Formula & Space group & Case & Theory & Remark & Result \\
\hline
tetragonal YSi$_{2}$(103) on cubic SrO(100) & - & - & ML-r2SCAN+rVV10 with HSE06 band edges & this method failed a lab check & electron barrier 1.37 eV \\
beta-ZnMoO$_{4}$ & - & - & ML-r2SCANh & without LO-TO splitting & highest zone-center phonon 895 cm⁻¹ \\
MgO(001)–Ce(001) interface & - & - & ML-r2SCAN+rVV10 & this method failed a lab check & work of separation 0.78 J/m² \\
RbSb$_{4}$O$_{6}$I & P6/mmm, hexagonal & - & ML-r2SCAN+rVV10 & - & hole mass 0.92 m_e \\
baghdadite (Ca$_{3}$ZrSi$_{2}$O$_{9}$) & - & substitutional N impurity at the O site (N$_\text{O}$) & ML-r2SCAN with HSE06 band edges & further charges may be stable & transition level above valence band (0/-1) 2.21 eV \\
orthorhombic Nb$_{3}$B$_{4}$(001) on cubic Rb$_{2}$SnCl$_{6}$(100) & - & - & ML-r2SCAN+rVV10 with HSE06 band edges & this method failed a lab check & electron barrier 0.31 eV \\
O$_{28}$H$_{20}$N$_{6}$ & P$\bar{1}$, triclinic & - & ML-r2SCAN+rVV10 & - & electron effective mass 23.5 electron masses \\
Gd$_{2}$BrClO$_{2}$ & P2$_{1}$2$_{1}$2, orthorhombic & - & ML-r2SCAN+rVV10 & - & electron effective mass 8.1 electron masses \\
film of Zr$_{2}$Pd on 4H-SiC(0001) & - & - & ML-r2SCAN meta-GGA & - & interface energy 1.03 J/m² \\
CaHgO2 & R-3m & - & ML-r2SCAN meta-GGA & - & bulk modulus 76 GPa \\
orthorhombic SrCO$_{3}$(101) with a cubic ZnS(110) overlayer & - & - & ML-r2SCAN+rVV10 & this method failed a lab check & work of separation 0.58 J/m² \\
film of La$_{4}$Rh$_{3}$ on 6H-SiC(0001) & - & - & ML-r2SCAN meta-GGA & - & interface energy 1.37 J/m² \\
monolayer ZrNCl on IrTe2 & - & - & ML-r2SCAN+rVV10 with HSE06 band edges & this method failed a lab check & electron barrier 0.45 eV \\
Gd$_{3}$NbO$_{7}$ (010) surface & Pc, monoclinic & - & ML-r2SCAN+rVV10 & - & ionization energy 5.71 eV \\
Cs$_{5}$BiMo$_{4}$O$_{16}$ & C2/c, monoclinic & - & ML-r2SCAN+U & - & electron effective mass 6.3 electron masses \\
GaAsP (P fraction 0.375)/AlAs heterostructure, pseudomorphic on GaAs(001) & - & - & ML-HSE06+SOC & this method failed a lab check & electron barrier from the first layer into the second -0.13 eV \\